# Neural-network predictions (not calculations)

[ML-r2SCAN] ordered Ba0.1875Sr0.0625Ca0.75Te (space group P1, No. 1): bandgap (r2SCAN, SOC not included) = 2.01 eV
[ML-r2SCAN] MgCoSi3 (space group Pnma): wavelength of the reflectance dip = 521 nm
[ML-r2SCAN] PdSr2Sn2 (space group C2/c, No. 15): color coordinate L* = 74.1
[ML-r2SCAN + SOC] LaBi3S8 (space group Cm): α (VB spin splitting) = 0.1579 eV Å
[ML-r2SCAN and PBEsol+U] MgFeSe2 (space group P-42m, No. 111): lattice contribution to the static dielectric constant = 2.29
[ML-r2SCAN+rVV10] Te44Se37Ag12S7 glass (remark: a learned potential made the glass): mean number of nearest neighbours = 2.9
[ML-r2SCAN+rVV10] Cu15Cd8HfSi8Te8Se24 (space group P1, No. 1): largest local moment = 0.216 Bohr magnetons
[ML-r2SCAN with HSE06's shift] SnO2-ZnO-SiO2-Na2O glass (38.3 mol% ZnO, 16 mol% SiO2 and 6.4 mol% Na2O, balance SnO2) (remark: a learned potential made the glass; this method failed a lab check): index of refraction at 633 nm = 1.900
[ML-r2SCAN] Al3Mo (space group Fm-3m, No. 225): volume-normalized absorption cross section of a small nanosphere in water (700–1350 nm) = 5.80 μm²/μm³
[ML-r2SCAN+rVV10] PdTiTe2 (space group P2_1/c, No. 14): volume-normalized absorption cross section of a small nanosphere in water (400–700 nm) = 12.2 μm²/μm³
[ML-r2SCAN] LaY3Sc4O12 (space group Pm, No. 6): maximum shear piezoelectric response d_shear = 3.5 pC/N
[ML-HSE06 + SOC] GaSb/Hg0.6875Zn0.3125S0.0625Se0.5625Te0.375 interface, strained to Cd0.0625Mg0.9375Se (110): predicted band gap of GaSb = 0.59 eV
[ML-r2SCAN+U] CeLuInGaSe3O3 (space group C2/c, No. 15): first-order pressure coefficient of the electronic gap = -20 meV/GPa
[ML-r2SCAN+rVV10] Y6P5S (space group C2/m, No. 12): elastic constant C33 = 163 GPa
[ML-r2SCAN] Ba2Pd6GeBi (space group C2/m): volume-normalized absorption cross section of a small nanosphere in water (700–1350 nm) = 6.64 μm²/μm³
[ML-r2SCAN+rVV10] CsLuS2 (space group R-3m, No. 166): ZPE = 28.8 meV atom⁻¹
[ML-r2SCAN] HfCr2Ir3Rh3 (space group P2/m, No. 10): product of electrical resistivity ρ and carrier mean free path λ = 12.8 ×10⁻¹⁶ Ω m²
[ML-r2SCAN+U] VSiO(AsO4)2 (space group P4/ncc, No. 130): E-modulus = 93 GPa
[ML-r2SCAN with HSE06 band edges] ZrGe2 on AlN(000-1) (remark: this method failed a lab check): p-type SBH = 3.00 eV
[ML-r2SCAN+U shifted to the HSE06 gap] Mg4Cr2Ni3Sn3O16 (space group Imma, No. 74): predicted optical absorption onset relative to Eg = 0.916 eV
[ML-r2SCAN] MgCO3 (space group P321, No. 150), (10-12)-oriented surface: filled surface-state position with respect to the VB maximum = 0.64 eV
[ML-HSE06] Sb2Te3 (space group Pnma, No. 62): predicted band gap with SOC = 0.54 eV
[ML-r2SCAN] Mg3Sc2TiCuSb4 (space group P4mm, No. 99): formation enthalpy with spin-orbit coupling = -0.58 eV/atom
[ML-r2SCAN] In3Ni4Sb4 (space group Immm, No. 71): unscreened plasma energy of the conduction electrons = 4.07 eV